Predictions of a model fitted to DFT for known or invented materials:

TiN (100)/Ca2Si (001) stack by ML-r2SCAN+rVV10 with HSE06 band edges (remark: this method failed a lab check) -> φBn 0.56 eV
SiO2/HfO2 (amorphous, oxide dipole layer with Nb/Te = 75/25) by ML-DFT-r2SCAN (remark: a learned potential made the glass; this method failed a lab check; the HfO2 is largely crystalline) -> threshold voltage shift -0.476 V
Ge (111) with a NbGa3 overlayer by ML-DFT-r2SCAN -> interface energy per unit area 1.10 J m-2
orthorhombic Cs4KTh3HgTe9 in Cmcm, orthorhombic by ML-r2SCAN+rVV10 -> ΔHf -1.37 eV atom⁻¹
interface of GaSb with Cd0.8125Mg0.1875S0.5625Se0.4375, (001) orientation, at the in-plane lattice constant of InP by ML-HSE06 with spin–orbit coupling (remark: this method failed a lab check) -> CBO (Cd0.8125Mg0.1875S0.5625Se0.4375 − GaSb) -0.69 eV
tetragonal CdHfNi2Bi2 in I-42d, tetragonal by ML-DFT-r2SCAN -> electron band mass 0.44 m_0
rhombohedral Au2InBi in R-3m, rhombohedral, (01-12) slab by ML-DFT-r2SCAN -> surface energy γ 0.53 J m-2
triclinic RbB21H12Cl2O3 in P-1, triclinic by ML-r2SCAN+rVV10 -> mh 10.9 m_0
RuAl (110)/Ba3P4 (100) stack by ML-r2SCAN+rVV10 with HSE06 band edges (remark: this method failed a lab check) -> φBn 0.41 eV
monoclinic Ba3Pd4Bi2 in C2/m, monoclinic by ML-r2SCAN+rVV10 -> rigidity modulus 18.4 GPa
amorphous Mo0.49Ni0.35Si0.16 by ML-DFT-r2SCAN (remark: a learned potential made the glass) -> mass density 8.94 g/cc
amorphous Ti0.78Ta0.18Si0.04O2.09 by ML-r2SCAN+rVV10 (remark: a learned potential made the glass) -> per-atom formation energy -3.23 eV atom⁻¹
amorphous B56Si44 oxynitride with 23% N by ML-r2SCAN+rVV10 (remark: a learned potential made the glass) -> mass density 2.11 g/cc
amorphous Ag0.4Ge0.31Te0.29 by ML-DFT-r2SCAN (remark: a learned potential made the glass) -> low-frequency dielectric constant 28.5
Si (111) with a Pt3Pb overlayer, with segregated S by ML-r2SCAN with HSE06 band edges (remark: this method failed a lab check) -> φBn 0.55 eV
interface of β-(Al0.25Ga0.75)2O3 with β-Al0.5In0.25Ga1.25O3, (−201) orientation, at the in-plane lattice constant of β-Al1.5Ga0.5O3 by an ML model of a dielectric-dependent hybrid with spin–orbit coupling (remark: this method failed a lab check) -> VBO (β-Al0.5Ga1.5O3 − β-Al0.5In0.25Ga1.25O3) -0.26 eV
LiBaScF6 in P-31c by ML-DFT-r2SCAN (remark: without LO-TO splitting) -> highest optical phonon frequency at Γ 558 cm^-1
tetragonal NbSe3IO3 in P-4, tetragonal, (001) slab, from the bulk band edges by ML-r2SCAN+U -> ionisation energy 6.06 eV
trigonal Sc2Ga6Ge in P-3m1, trigonal by ML-DFT-r2SCAN -> estimated band gap 0.00 eV
amorphous As11Ge8Te56S25 by an ML model of a learned potential -> mass density 4.76 g/cc
LaYAl2O6 in R32 by ML-DFT-HSE06 -> estimated band gap 6.03 eV
hexagonal silver gallium oxide in P6_3/mmc, hexagonal by ML-DFT-r2SCAN (remark: without LO-TO splitting) -> highest optical phonon frequency at Γ 698 cm^-1
amorphous Ge0.13As0.27Te0.54Se0.06 by an ML model of a learned potential -> mass density 5.16 g/cc
rhombohedral indium oxide in R3m, rhombohedral, (11-20) slab by ML-DFT-r2SCAN -> ionisation energy 6.42 eV